{"compound": "amorphous MgO-Al2O3-BaO (molar ratio 49.7:21.2:29.1)", "method": "ML-r2SCAN+rVV10", "remark": "a learned potential made the glass", "material density [g/cm3]": 3.8}
{"compound": "amorphous Te66In25P9", "method": "ML-r2SCAN+rVV10", "remark": "a learned potential made the glass", "material density [g/cm3]": 5.5}
{"compound": "amorphous HfO2-doped SiO2 (9 mol% HfO2)", "method": "ML-r2SCAN+rVV10", "remark": "a learned potential made the glass", "material density [g/cm3]": 2.7}
{"compound": "amorphous B51W49", "method": "ML-DFT (r2SCAN)", "remark": "a learned potential made the glass", "material density [g/cm3]": 13.4}
{"compound": "amorphous Ta86Si14 oxide", "method": "ML-r2SCAN+rVV10", "remark": "a learned potential made the glass", "material density [g/cm3]": 6.7}
{"compound": "amorphous Co59B37Hf4", "method": "ML-DFT (r2SCAN)", "remark": "a learned potential made the glass", "material density [g/cm3]": 8.4}
{"compound": "amorphous Fe73Zn27 oxide", "method": "ML-r2SCAN+rVV10", "remark": "a learned potential made the glass", "material density [g/cm3]": 5.3}
{"compound": "amorphous Sb40Te35As25", "method": "ML-r2SCAN+rVV10", "remark": "a learned potential made the glass", "material density [g/cm3]": 5.8}
{"compound": "amorphous Co80Ta9B7Cr4", "method": "ML-DFT (r2SCAN)", "remark": "a learned potential made the glass", "material density [g/cm3]": 9.8}
{"compound": "amorphous Ga2O3-ZnO-In2O3 (33.1 mol% Ga2O3 and 4.8 mol% In2O3, balance ZnO)", "method": "ML-r2SCAN+rVV10", "remark": "a learned potential made the glass", "material density [g/cm3]": 5.4}
{"compound": "amorphous Ba90Ca10 oxide", "method": "ML-r2SCAN+rVV10", "remark": "a learned potential made the glass", "material density [g/cm3]": 5.3}
{"compound": "amorphous S73Sb18Ta9", "method": "ML-r2SCAN+rVV10", "remark": "a learned potential made the glass", "material density [g/cm3]": 3.6}
{"compound": "amorphous Cu77Nb23", "method": "ML-DFT (r2SCAN)", "remark": "a learned potential made the glass", "material density [g/cm3]": 8.8}
{"compound": "amorphous SiO2-Na2O-P2O5 (molar ratio 79.5:18.1:2.4)", "method": "ML-r2SCAN+rVV10", "remark": "a learned potential made the glass", "material density [g/cm3]": 2.3}
{"compound": "amorphous HfO2-ZrO2-WO3 (molar ratio 76:16:8)", "method": "ML-r2SCAN+rVV10", "remark": "a learned potential made the glass", "material density [g/cm3]": 8.5}
{"compound": "melt-quenched amorphous SiWOxNy (Si:W = 90:10, O:N = 93:7)", "method": "ML-r2SCAN+rVV10", "remark": "a learned potential made the glass", "material density [g/cm3]": 2.8}
{"compound": "amorphous Al2O3-SiO2-B2O3 (molar ratio 32.6:55.1:12.3)", "method": "ML-r2SCAN+rVV10", "remark": "a learned potential made the glass", "material density [g/cm3]": 2.5}
{"compound": "amorphous As52Ge24Te24", "method": "ML-r2SCAN+rVV10", "remark": "a learned potential made the glass", "material density [g/cm3]": 5.1}
{"compound": "amorphous Zn44Se33Ga23 oxide", "method": "ML-r2SCAN+rVV10", "remark": "a learned potential made the glass", "material density [g/cm3]": 4.9}
{"compound": "amorphous W57Co35Al8", "method": "ML-DFT (r2SCAN)", "remark": "a learned potential made the glass", "material density [g/cm3]": 15.2}
{"compound": "amorphous Al2O3-TiO2 (molar ratio 51.5:48.5)", "method": "ML-r2SCAN+rVV10", "remark": "a learned potential made the glass", "material density [g/cm3]": 3.5}
{"compound": "amorphous Sb19In5Se56Te20", "method": "ML-r2SCAN+rVV10", "remark": "a learned potential made the glass", "material density [g/cm3]": 5.3}
{"compound": "amorphous Hf55Al39Nb6", "method": "ML-DFT (r2SCAN)", "remark": "a learned potential made the glass", "material density [g/cm3]": 10.1}
{"compound": "amorphous SiO2-Ta2O5-CaO (molar ratio 59.5:19:21.4)", "method": "ML-r2SCAN+rVV10", "remark": "a learned potential made the glass", "material density [g/cm3]": 4.4}
{"compound": "amorphous Sn64Al21Si15 oxide", "method": "ML-r2SCAN+rVV10", "remark": "a learned potential made the glass", "material density [g/cm3]": 5.4}
{"compound": "amorphous Si0.69W0.31O0.92N0.92", "method": "ML-r2SCAN+rVV10", "remark": "a learned potential made the glass", "material density [g/cm3]": 4.8}
{"compound": "amorphous Si85Ba15 oxynitride with 6% N", "method": "ML-r2SCAN+rVV10", "remark": "a learned potential made the glass", "material density [g/cm3]": 2.9}
{"compound": "amorphous Ta53P29B18", "method": "ML-DFT (r2SCAN)", "remark": "a learned potential made the glass", "material density [g/cm3]": 12.1}
{"compound": "amorphous Ta69La26Ge5 oxide", "method": "ML-r2SCAN+rVV10", "remark": "a learned potential made the glass", "material density [g/cm3]": 7.3}
{"compound": "amorphous La54Ta32P14", "method": "ML-DFT (r2SCAN)", "remark": "a learned potential made the glass", "material density [g/cm3]": 8.4}
{"compound": "amorphous Al61Ge39 oxynitride with 22% N", "method": "ML-r2SCAN+rVV10", "remark": "a learned potential made the glass", "material density [g/cm3]": 3.8}
{"compound": "amorphous Fe56Zr18Si16Co10", "method": "ML-DFT (r2SCAN)", "remark": "a learned potential made the glass", "material density [g/cm3]": 7.0}